These calculated values have been blurred a little, so none is exact

approximate HSE06 hybrid DFT gives the N$_\text{i}$–Nb$_\text{Hf}$ pair in monoclinic HfO$_{2}$ (space group P2$_{1}$/c, no. 14) (remark: Nb_Hf–N_i can rearrange into a lower defect; N_i can rearrange into a lower defect) a pair binding energy for neutral pair from neutral constituents (> 0 is attractive) of 2.02 eV.

approximate HSE06 hybrid DFT predicts that the Sr$_\text{Zr}$–Nb$_\text{Zr}$ pair in monoclinic ZrO$_{2}$ (remark: the host may rearrange around Nb_Zr–Sr_Zr(+2); a lower state of Nb_Zr–Sr_Zr(+2) may be missing; the host may rearrange around Sr_Zr(0)) has a pair binding energy for (Nb$_\text{Zr}$–Sr$_\text{Zr}$) (q = +2) formed from Nb$_\text{Zr}$ (q = +1) + Sr$_\text{Zr}$ (q = 0) + h⁺ (> 0 is attractive) of 0.57 eV.